# Properties predicted by machine learning for real and hypothetical materials (not calculations)

We ran an ML model of a dielectric-dependent hybrid + spin-orbit coupling on the KNbO3–Ba0.5Sr0.5Zr0.75Sn0.25O3 heterointerface, (001) orientation, at the in-plane lattice constant of NaTaO3 (remark: this method failed a lab check) and found that its electron barrier from the first layer into the second is 2.9 eV.
We ran ML-r2SCAN+rVV10 on amorphous Si0.463C0.537:H (18 at.% H, 2.650 g/cc) (remark: a learned potential made the glass) and found that its Young's modulus is 260 GPa.
When the (100) facet of BeCaAlGaSnO3 (P4/nmm) is calculated with ML-DFT (PBEsol), the surface energy is 0.8 J/m2.
We ran ML-r2SCAN+rVV10 on a film of tetragonal XeIF7(001) on tetragonal ZnSiAs2(110) (remark: this method failed a lab check) and found that its work of separation is 1.0 J/m².
We ran ML-r2SCAN meta-GGA on BiIO4 (C2/c) and found that its hole mass is 2.1 m_e.
We ran ML-r2SCAN+D4 on HfO(TeO3) (C2/c) and found that its static dielectric constant is 20.
When V4Si2Mo22W3 (P4/mmm) is calculated with ML-r2SCAN meta-GGA, the formation energy is -0.1 eV/atom.
When the (113) facet of LiCaAlSiC2N6 (P4_2/nnm) is calculated with ML-r2SCAN meta-GGA, the ionization potential is 5.0 eV.
When the (107) facet of Rh5AgAs3 (Imm2) is calculated with an ML model of the study of adsorption in HSE06+D4 (starting from r2SCAN+rVV10's structures), the adsorption energy of H by HSE06+D4 is -0.8 eV.
We ran an ML model of a dielectric-dependent hybrid + spin-orbit coupling on the β-Al0.75In0.5Ga0.75O3–β-(AlxGa1−x)2O3 (x = 0.125) heterointerface, (−201) orientation, at the in-plane lattice constant of β-Al1.25In0.5Ga0.25O3 (remark: this method failed a lab check) and found that its electron barrier from the first layer into the second is -0.1 eV.
We ran ML-r2SCAN+rVV10 on amorphous ZnGeGaTeOx (Zn:Ge:Ga:Te = 51:29:13:7) (remark: a learned potential made the glass) and found that its Young's modulus is 80 GPa.
We ran ML-r2SCAN+rVV10 with HSE06 band edges on Al3Sc(111) on top of zircon-type HfSiO4(101) and found that its electron barrier is 2.9 eV.
When strontium lanthanum gallate (Cmcm) is calculated with ML-r2SCAN and PBEsol+U, the electronic permittivity is 4.4.
When (NH4)2Cu(PO3F)2·2H2O (C2/m) is calculated with ML-r2SCAN+rVV10, the electron effective mass is 28 m_e.
When the (103) surface of Tc2Si (I4/mmm) is calculated with ML-r2SCAN meta-GGA, the work function is 4.8 eV.
When CoNiGe2O2F4 (R-3m) is calculated with ML-r2SCAN+rVV10 (remark: without LO-TO splitting), the highest zone-center phonon is 700 cm-1.
We ran ML-r2SCAN meta-GGA on largely disordered Al3Cd on an a-ZrO2 substrate (remark: a learned potential made the glass; this method failed a lab check) and found that its effective work function is 3.6 eV.
We ran ML-r2SCAN meta-GGA on SiO2/HfO2 (amorphous, oxide dipole layer with Ga/Gd = 75/25) (remark: a learned potential made the glass; this method failed a lab check; the HfO2 is largely crystalline) and found that its threshold shift is -0.06 V.
We ran ML-r2SCAN meta-GGA on MoB on 4H-SiC(0001) and found that its interface energy is 2.4 J/m².
We ran ML-G0W0 with spin-orbit coupling on BaMg2Mo3O12 (Pbcn) and found that its estimated band gap is 6.7 eV.
We ran ML-r2SCAN+rVV10 on Au(111) on top of Ga-terminated 211 MAX-type Ti2GaC(0001) (remark: this method failed a lab check) and found that its work of separation is 2.5 J/m².
We ran ML-HSE06 + spin-orbit coupling on the In0.5Al0.5As0.6875Sb0.3125–AlxGa1−xSb (x = 0.5) heterointerface, (110) orientation, at the in-plane lattice constant of GaSb (remark: this method failed a lab check) and found that its hole barrier from the first layer into the second is -0.4 eV.
When Cs4TiF10 (C2) is calculated with ML-r2SCAN and HSE06, the static dielectric constant is 7.
We ran ML-r2SCAN meta-GGA on BaPb8V6O24 (P-3m1) and found that its shear modulus is 24 GPa.